Pb(111) on TiO2-ended SrTiO3(001) (cubic perovskite structure); ML-r2SCAN+rVV10 with HSE06 band edges; φ_Bn 0.28 eV
interface between Al3Sc(111) and SrF2(110); ML-r2SCAN+rVV10 with HSE06 band edges; φ_Bn 2.89 eV
interface between Cu(111) and Sr-ended SrHfO3(010); ML-r2SCAN+rVV10 with HSE06 band edges; φ_Bn 2.67 eV
Rh(111) on Hf-ended SrHfO3(010) (orthorhombic perovskite structure); ML-r2SCAN+rVV10 with HSE06 band edges; φ_Bn 2.93 eV
interface between Rh(001) and SnO(001); ML-r2SCAN+rVV10 with HSE06 band edges; φ_Bn 0.06 eV
interface between Sb(0001) and NaCl(001); ML-r2SCAN+rVV10 with HSE06 band edges; φ_Bn 3.45 eV
interface between Al(111) and Y2Si2O7(110); ML-r2SCAN+rVV10 with HSE06 band edges; φ_Bn 1.79 eV
interface between Au(111) and ThO2(111); ML-r2SCAN+rVV10 with HSE06 band edges; φ_Bn 3.35 eV